Estimates from a network trained on simulations.

Calculations on the interface of In0.25Al0.1875Ga0.5625As with GaAs on AlP0.75Sb0.25(001) with ML-HSE06 + SOC (remark: this method failed a lab check) yield a hole barrier from the first layer into the second of 0.0 eV.
With ML-r2SCAN+rVV10, we obtain for the (10-11) surface of RbHfReN4 in R-3m an ionization energy of 4.2 eV.
With ML-r2SCAN+rVV10, we obtain for rhombohedral GaSiO in R-3m (remark: without LO-TO splitting) a top optical phonon of 637 cm-1.
With ML-r2SCAN+rVV10 with HSE06 band edges, we obtain for cubic ZnAl2O4(110) with a δ-NbN(100) overlayer (remark: this method failed a lab check) an electron barrier of 2.1 eV.